# Estimates from a network trained on simulations for materials that may not exist (not first-principles results)

AgZn2TaSe4 [P-42m]
functional: ML-r2SCAN+rVV10 and r2SCAN
absolute value of the hydrostatic piezoelectric charge coefficient: 0.02 pC/N

Sc6ZnGe2S14 [P3]
functional: ML-r²SCAN
absolute value of the hydrostatic piezoelectric charge coefficient: 10.14 pC/N

ZnSe₂S [P4̄2₁m]
functional: ML-r2SCAN+rVV10 and r2SCAN
absolute value of the hydrostatic piezoelectric charge coefficient: 0.34 pC/N

La₂WO₆ [P321]
functional: ML-r²SCAN
absolute value of the hydrostatic piezoelectric charge coefficient: 0.00 pC/N